Pr₀.₇Nd₀.₃ClO is described by an ML-estimated band gap of 4.90 electron-volts.
Product: KNb₆ClO₁₈
ML-estimated band gap energy: 2.95 eV
"Na₄C₉S₉","ML-estimated band-gap energy","2.84 eV"
Pa3̄ AgAs₂ is characterized by an ML-estimated band gap of 0.71 eV.
ML-estimated band gap of Cu₀.₄₂₅Ag₀.₀₇₅GeCs₁.₇₅S₄ is 2.00 eV at RT.
The ML-estimated band gap of SrCuGeS4 is 2.71 eV at ambient temperature.
The ML-estimated energy gap shown by SbHO₂ is 3.6 electronvolts.
Ag₂WSe₄ has an ML-estimated band gap that is 1.48 eV.